Values estimated by a neural network (not simulated directly).

hexagonal magnesium selenide (space group P6$_3$mc), $\mathrm{N_{Se}}$ by ML-HSE06 (remark: further charges may be stable) => (0/-) defect level above the top of the valence band 0.83 eV
monoclinic CrBiF$_{10}$ (space group P2$_1$/c) by ML-r²SCAN+U+rVV10 and HSE06 => ε(0) 5.37
Ba4BiAsO (space group I4mm) by ML-r2SCAN => G 20.1 GPa
monoclinic VCo$_4$Ir$_{11}$ (space group P2/m) by ML-r2SCAN => bulk elastic modulus 310 GPa
monoclinic SrMgP$_3$O$_2$N$_5$ (space group P2$_1$/c), $\mathrm{C_{N}}$ by ML-DD-RSH-CAM (remark: further charges may be stable) => (+/0) defect level above the top of the valence band 1.19 eV
Mg2SnSiP4 (space group I-4), Mg on Sn's site, in the growth that favours it most by ML-r²SCAN with HSE06 band edges (remark: further charges may be stable) => defect formation energy E^f for a mid-gap Fermi level 1.71 eV
trigonal Hf$_3$SnO$_8$ (space group P3$_2$21), Hf–Sn exchange defect, charge: 0 by ML-r2SCAN => energy cost of swapping two nearby atoms -0.09 eV
V$_2$MoO$_8$(010)/BaNb$_2$O$_6$(010) heterojunction by ML-r²SCAN+rVV10 with HSE06 band edges => VBO (V$_2$MoO$_8$ relative to BaNb$_2$O$_6$) 0.48 eV
orthorhombic Tb$_2$ScSi$_3$SeO$_{10}$ (space group Cmc2$_1$), $\mathrm{Cl_{O}}$ by ML-DD-RSH-CAM (remark: further charges may be stable; 4f levels left out) => (0/-) defect level above the top of the valence band 2.89 eV
rhombohedral BeZn$_3$CrAgSe$_6$ (space group R3m) by ML-r²SCANh => ΔH$_f$ -0.74 eV atom⁻¹
orthorhombic Lu$_2$GeO$_5$ (space group Pbcn), $\mathrm{N_{O}}$ by ML-r²SCAN with HSE06 band edges (remark: further charges may be stable) => (0/-) defect level above the top of the valence band 2.33 eV
V$_2$B$_3$ contact to Si(111), with interfacial Se by ML-r²SCAN with HSE06 band edges (remark: this method failed a lab check) => Schottky barrier to the conduction band 0.44 eV
NaI(100) grown on Si(110), coincidence cell 2 by ML-r²SCAN+rVV10 (remark: this method failed a lab check) => work of separation 0.31 J/m^2
hexagonal Zr$_5$CoSn$_3$ (space group P6$_3$/mcm) by ML-r2SCAN => G 64 GPa
tetragonal TiAl$_2$Pd$_3$ (space group P4/mmm) by ML-r2SCAN => G 55 GPa
Sr3Ga2Ge4O14 (space group C2) by ML-r²SCAN+U => m$_e$* 0.39 m_e
(10-14) rhombohedral LaSc$_2$Co$_9$ surface (space group R-3m) by ML-r2SCAN => ΔE_F* (r2SCAN) -2.42 eV
tetragonal Sr$_6$Mn$_6$MoN$_{13}$ (space group I-42m), $\mathrm{N_{i}}$ by ML-HSE06 (remark: further charges may be stable) => (0/-) defect level above the top of the valence band 0.93 eV
orthorhombic Ta$_4$Mn$_3$Os (space group Pmmm) by ML-r2SCAN => resistivity ρ at 300 K 11.6 μΩ·cm
Cu3NiO(PO4)2 (space group P21/c), neutral Ni vacancy, Ni-rich by ML-r²SCAN+U => E$_f$ 4.66 eV
Ti11Co10Te16MoIr6 (space group R3), (10-11) surface by ML-r2SCAN => surface energy γ 1.18 J/m^2
non-crystalline Ge$_{0.08}$Sb$_{0.27}$Te$_{0.65}$ by ML-HSE06 (remark: a learned potential made the glass) => predicted E$_g$ (without band tails) 1.18 eV
orthorhombic Bi$_3$InO$_6$ (space group Cmc2$_1$), $\mathrm{O_{i}}$ by ML-r²SCAN with HSE06 band edges (remark: further charges may be stable) => (+/0) defect level above the top of the valence band 0.82 eV
rhodium, single germanium impurity atom by ML-r2SCAN => E$_{sol}$ relative to the pure solute element -0.80 eV
Ru3SnGe (space group R-3m), (0001) surface by an ML model of the study of adsorption in HSE06 (starting from r²SCAN+rVV10's structures) => ΔE_S* (HSE06) -1.36 eV
hexagonal ordered ScSe$_{0.75}$S$_{0.25}$ (space group P6$_3$mc), neutral $\mathrm{V_{S}}$, S-rich limit by ML-r²SCAN+rVV10 => E$_f$ 4.75 eV
triclinic KLaAlNbO$_6$ (space group P1), vacancy-mediated lanthanum self-diffusion, ion charge: 2, path: the easiest by ML-r²SCAN on a learned potential's paths => migration barrier E$_m$ 3.94 eV
monoclinic La$_3$GaHgSb$_2$P (space group Cm) by ML-PBEsol+SOC => resistivity ρ at 300 K 87 μΩ·cm
(110) orthorhombic BaZn$_2$Ti$_2$O$_7$ surface (space group Cmcm), from the bulk band edges by ML-r2SCAN => ionization energy 6.09 eV
tetragonal InTaIr (space group P4/nmm) by ML-r2SCAN => G 56 GPa
amorphous Co66Al34 oxynitride with 12% N by ML-r²SCAN+rVV10 (remark: a learned potential made the glass) => formation energy -2.07 eV atom⁻¹
a-Mg$_2$Ta$_2$O$_7$/Ga$_2$AsP interface by ML-r²SCAN with hybrid band edges (remark: a learned potential made the glass; this method failed a lab check) => CBO (Mg$_2$Ta$_2$O$_7$ relative to Ga$_2$AsP) 1.34 eV